Q: What does ML-r²SCAN+U and HSE06 give for C1 I6 Mn1 (#51)?
A: The static permittivity is 8.3.

Task: estimate the ML-r²SCAN result for Al1 Ba2 F7 (#8).
Answer: static permittivity 9.6

Q: What does ML-r²SCAN give for Al1 Ba1 Li1 Mg1 S4 (#7)?
A: The static permittivity is 9.7.

Task: estimate the ML-r²SCAN+U and HSE06 result for SrCa2LaFeO6 (I4/mmm).
Answer: static permittivity 31.0

Q: What does ML-r²SCAN and r²SCAN+rVV10 give for Al1 Br4 Cd1 (#2)?
A: The static permittivity is 6.14.

Q: What does ML-PBEsol+U give for wolframite nickel tungstate?
A: The static permittivity is 15.7.

Task: estimate the ML-r²SCAN and HSE06 result for Y36CrW5O72 (P-1).
Answer: static permittivity 22.6

Task: estimate the ML-r²SCAN result for Mn1 Np1 S1 Si1 (#160).
Answer: static permittivity 26.8